Estimates from a network trained on simulations for real and hypothetical materials (not simulated directly)

ML-r2SCAN with HSE06's shift run on non-crystalline Te0.82La0.13Zn0.05O1.89 (remark: a learned potential made the glass; this method failed a lab check) finished: predicted Tauc gap = 3.68 eV
ML-r2SCAN with HSE06's shift run on non-crystalline silicon magnesium oxynitride (Si0.62Mg0.38O1.061N0.373) (remark: a learned potential made the glass; this method failed a lab check) finished: predicted Tauc gap = 5.35 eV
ML-r2SCAN with HSE06's shift run on non-crystalline B0.68La0.2Y0.07Hf0.05O1.53 (remark: a learned potential made the glass; this method failed a lab check) finished: predicted Tauc gap = 6.52 eV
ML-r2SCAN with HSE06's shift run on non-crystalline Zr0.76Ti0.14Ga0.1O1.95 (remark: a learned potential made the glass; this method failed a lab check) finished: predicted Tauc gap = 4.50 eV
ML-r2SCAN with HSE06's shift run on non-crystalline S0.68Se0.25Li0.07 (remark: a learned potential made the glass; this method failed a lab check) finished: predicted Tauc gap = 2.02 eV
ML-r2SCAN with HSE06's shift run on amorphous Ge60Se32Te8 (remark: a learned potential made the glass; this method failed a lab check) finished: predicted Tauc gap = 0.49 eV
ML-r2SCAN with HSE06's shift run on non-crystalline Hf0.45Y0.34Al0.21O1.72 (remark: a learned potential made the glass; this method failed a lab check) finished: predicted Tauc gap = 5.61 eV
ML-r2SCAN with HSE06's shift run on amorphous Te39P61 (remark: a learned potential made the glass; this method failed a lab check) finished: predicted Tauc gap = 0.65 eV
ML-r2SCAN with HSE06's shift run on amorphous In71Se29 (remark: a learned potential made the glass; this method failed a lab check) finished: predicted Tauc gap = 0.47 eV
ML-r2SCAN with HSE06's shift run on non-crystalline strontium lanthanum oxynitride (Sr0.67La0.33O0.696N0.313) (remark: a learned potential made the glass; this method failed a lab check) finished: predicted Tauc gap = 2.51 eV
ML-r2SCAN with HSE06's shift run on non-crystalline Zr0.63Se0.14Ge0.12Ga0.11 (remark: a learned potential made the glass; this method failed a lab check) finished: predicted Tauc gap = 2.74 eV
ML-r2SCAN with HSE06's shift run on non-crystalline Se0.52Hf0.34Sb0.14 (remark: a learned potential made the glass; this method failed a lab check) finished: predicted Tauc gap = 1.92 eV